Estimates for ideal, clean interfaces

Hf2Ge(211) deposited on Zr3Te(110); estimated r²SCAN+rVV10; work of separation: 3.6 J/m²
MgSe2(110) deposited on GaP(110); estimated r²SCAN+rVV10; work of separation: 0.7 J/m²
Fm-3m Cu(111) on P63/mmc Pt2B(10-10); estimated r²SCAN+rVV10; work of separation: 3.3 J/m²
HfPdSn(100) deposited on MgSe2(100); estimated r²SCAN+rVV10; work of separation: 1.8 J/m²
Mn3Ga(001) deposited on CoGe2(111); estimated r²SCAN+rVV10; work of separation: 3.3 J/m²
Pm-3m TmTl(100) on P6/mmm AlB2(10-11); estimated r²SCAN+rVV10; work of separation: 2.8 J/m²